Estimated by a model fitted to DFT

Q: What does ML-estimated r2SCAN+rVV10 give for I41md NbAs(101) on Fd-3m LiGa(110)?
A: The work of separation is 2.01 J/m².

Task: estimate the ML-estimated r2SCAN+rVV10 result for a tetragonal Sn (101)/cubic FeRh (100) junction.
Answer: work of separation 2.91 J/m²

Q: What does ML-estimated r2SCAN+rVV10 give for a hexagonal C (0001)/hexagonal Sr (0001) junction?
A: The work of separation is 1.06 J/m².

Q: What does ML-estimated r2SCAN+rVV10 give for a cubic K2Te (110)/orthorhombic Bi2S3 (100) junction?
A: The work of separation is 0.36 J/m².

Task: estimate the ML-estimated r2SCAN+rVV10 result for a hexagonal Cr2AlC (0001)/cubic Nb3Al2C (100) junction.
Answer: work of separation 4.66 J/m²

Q: What does ML-estimated r2SCAN+rVV10 give for a tetragonal Ti5Te4 (100)/cubic SrO (100) junction (remark: this method failed a lab check: work of separation)?
A: The work of separation is 0.27 J/m².

Task: estimate the ML-estimated r2SCAN+rVV10 result for a cubic Co2FeSi (100)/orthorhombic RuAs2 (101) junction (remark: this method failed a lab check: work of separation).
Answer: work of separation 3.19 J/m²

Task: estimate the ML-estimated r2SCAN+rVV10 result for a cubic ZrRu (110)/tetragonal PdS (101) junction (remark: this method failed a lab check: work of separation).
Answer: work of separation 3.11 J/m²